TaNi2 (P6_222, hexagonal), Ni and Ta on each other's sites, charge: 0; ML-r2SCAN; energy to exchange two nearby atoms: 2.2 eV
ZnAl2GeN4 (I-42m, tetragonal), antimony replacing germanium; an ML model of the study of a defect (r2SCAN, against HSE06's band edges) (remark: further charges may be stable); defect's formation energy in mid-gap, under the growth that favours it: 2.5 eV
ordered In0.125Al0.875N (Cm, monoclinic); ML-r2SCAN; hole mass: 1.9 m_e
BaLaAuS3 (Cmcm, orthorhombic); ML-r2SCAN; electronic permittivity by r2SCAN: 6.3
Be7ZnSi7GeO24 (P2_1, monoclinic); ML-r2SCAN; electronic permittivity: 2.6
TlAl3As4 (Pmn21); ML-r2SCAN; electronic permittivity: 10
a-HfO2/W3Tl interface; ML-r2SCAN (remark: a learned potential made the glass; this method failed a lab check); effective work function: 4.0 eV
TlInS2 (P63/mmc); ML-r2SCAN; static permittivity: 34